Properties predicted by machine learning for possibly hypothetical materials (not first-principles results).

## monoclinic B₂O₂S in Cm, No. 8, B self-interstitial (Bᵢ)
ML-DD-RSH-CAM results
remark: further charges may be stable
(+1/0) defect level above the top of the valence band: 3.66 eV

## Zn2GaO2N in Cmc21, interstitial H
an ML model of the study of a defect (r²SCAN, against HSE06's band edges) results
remark: further charges may be stable
defect formation energy E_f (E_F at midgap, most favorable chemical potentials): 0.50 eV

## orthorhombic MgAg₂GeO₄ in Aem2, No. 39, for T = 300 K
ML-r2SCAN results
lattice thermal conductivity without isotope scattering: 1.00 W m⁻¹ K⁻¹

## tetragonal Cu₉EuSi₂ in I4₁/amd, No. 141
ML-r2SCAN results
plasma frequency ω_p: 3.21 eV